Output of a DFT surrogate (not calculations)

Calculations on rhombohedral Nb$_{20}$P$_{15}$C$_{3}$N$_{2}$ (#160) with ML-r2SCAN+rVV10 yield an enthalpy of formation of -1.0 eV per atom. With ML-r²SCAN, we obtain for orthorhombic Zr$_{4}$Ge$_{5}$As (#63) an enthalpy of formation of -0.8 eV per atom. With ML-r²SCAN, we obtain for monoclinic Al$_{3}$Pt$_{2}$Hf$_{2}$ (#6) an enthalpy of formation of -1.0 eV per atom. With ML-r2SCAN+rVV10, we obtain for orthorhombic SnCuCo$_{2}$Ge (#51) an enthalpy of formation of 0.0 eV per atom. With ML-r²SCAN, we obtain for cubic SrGe$_{2}$Si$_{2}$O$_{7}$ (#216) an enthalpy of formation of -2.5 eV per atom. Calculations on rhombohedral Be$_{5}$S$_{3}$ (#166) with ML-r²SCAN yield an enthalpy of formation of -0.4 eV per atom. Calculations on hexagonal Ag$_{10}$Mg$_{5}$As$_{3}$P$_{2}$Se$_{20}$ (#189) with ML-r²SCAN yield an enthalpy of formation of -0.4 eV per atom. Calculations on triclinic ErCd$_{2}$CsBr$_{8}$ (#2) with ML-r2SCAN+rVV10 yield an enthalpy of formation of -1.5 eV per atom.